Provenance: each value below was estimated by a machine-learned model emulating the named method, and none was calculated or measured. Some random noise has been added.

Here the pair binding energy for the Te_N substitutional defect next to interstitial Cr in wurtzite AlN (remark: all defects neutral) is given by ML-estimated HSE06 as 0.37 eV.
For reference, the ML-estimated HSE06 neutral complex binding energy for a defect pair in diamond with a vacancy next to Co on the C sublattice is 5.08 eV.
Turning to the Ag_Zr substitutional defect and H on the O sublattice on neighbouring sites in zircon, ZrSiO4 (remark: all defects neutral), the ML-estimated HSE06 defect-pair binding energy amounts to about 2.44 eV.
Method: ML-estimated HSE06; property: pairing energy (isolated neutral defects minus neutral pair, positive if bound); structure: the 1NN complex of one vanadium atom in an interstitial position with substitutional Si on the Sc site in bixbyite Sc2O3; value: 0.3 eV.
[ML-estimated HSE06] The binding energy (cost of moving the two defects far apart, all species neutral) for a vacant O site in SiO2 (P3221) after capturing a single Au interstitial is 5.0 eV.
According to ML-estimated HSE06, the binding energy (energy released when two neutral defects form a neutral pair) for the first-neighbour pair formed by a single Cd atom replacing Zr and Ti occupying one Zr site in ZrSiO4 equals 0.5 eV.
Property: pair binding energy (energy of the isolated neutral defects minus that of the neutral pair); system: BN (P63/mmc) with the Na_B substitutional defect sitting right next to the Cl_i defect; ML-estimated HSE06 value: 2.1 eV.
For substitutional La on the In site with the Ta-on-In substitution as its nearest neighbour in zinc-blende InP (remark: all defects neutral), the defect-defect binding energy expected from ML-estimated HSE06 is 0.4 eV.
Our ML-estimated HSE06 estimate of the pair binding energy (energy of the isolated neutral defects minus that of the neutral pair) for the nearest-neighbour pair of substitutional Pd on the Si site and the P-on-O substitution in Si2N2O is 3.5 eV.
The ML-estimated HSE06 pair binding energy for one Pt atom in an interstitial position adjacent to Cl at an interstitial site in Si2N2O (remark: all defects neutral) is about 4.2 eV.
Next is substitutional Se on the O site and substitutional La on the Be site side by side in wurtzite BeO, where ML-estimated HSE06 puts the complex binding energy (sum of the two neutral formation energies minus that of the neutral pair) at about -1.60 eV.
